Estimates, from a fitted model

# ML-estimated volume per atom V₀ [Å³/atom]; ML-estimated incompressibility [GPa]
Mg6OsTe2 | 23 55
BaSnNF | 21 49.0
Ta2Pb2Cl4O15 (C2/c, No. 15) | 15.2 36.7
MgCd2P2 | 21 64
lanthanum sulfide iodide (LaSI) | 32 37.2
SiPO4F | 12.1 45.9
NaLiS | 17.9 36.2
Rb3As3Al2 | 31 23.1
Ni10MnB8Ru18 | 11.3 284
Sr2LaCa2GaO7 | 14.7 104
Cu3NbS3.93Se0.07 | 20 43.1
Cr4Cu3V6O24 | 12.1 92
RbTa2CrS7 | 23 29.9
Pr2Be2RuO7 | 11.4 152
Mn0.98Co0.02SnC5Cl3O5 | 21 12.2
Zn0.75Cr2Co0.25O4 | 10.4 207
SeP3 | 23 19.0
NH10HfO3P3 (P21) | 11.2 16.3
MgC2S2P2 | 18.9 28.4
DyNiB4 (I4/mmm, No. 139) | 9.9 188
Ni0.9Zn0.1WO4 | 10.7 170
HoCuC2 | 12.8 136
Sr3Sc3SbSi2O14 | 13.2 112
Pr2Bi2TeO9 | 14.8 119
Co2.7Ni0.3V2O8 (Cmce, No. 64) | 11.1 128
NdMnSiO5 | 11.9 142
Se3N2O14 (Cc) | 14.4 18.5
Gd4Ge2S3O7 | 15.5 110
KBMo2O8 | 14.8 26.6
GdSeF | 19.6 86
CaGaI4O2 | 32 20.3
YSi4H11S9 | 17.7 13.0